Machine-learning estimates, not calculations

With ML-DFT-HSE06, we obtain for the (Ni_Zr–Cl_O) defect complex in monoclinic zirconium(IV) oxide in P2₁/c, #14 a binding energy (positive if they attract) (Fermi level at mid-gap) of 1.6 eV.
With estimated DFT-HSE06, we obtain for the (Sc_Hf–Ag_Hf) defect complex in ferroelectric orthorhombic hafnium(IV) oxide a binding energy (positive if they attract) (between neutral defects) of 0.76 eV.
Calculations on the (Mnᵢ–Fe_In) defect complex in CuAu-I ordered GaInAs₂ (ordered alloy) with estimated DFT-HSE06 yield a binding energy (positive if they attract) (Fe_In(0) + Mn_i(+1) → Fe_In–Mn_i(+1)) of 0.94 eV.
Calculations on the (Mg_Si–Ga_Si) defect complex in β-trisilicon tetranitride with ML-estimated DFT-HSE06 yield a binding energy (positive if they attract) (Fermi level at the conduction band's bottom) of -1.4 eV.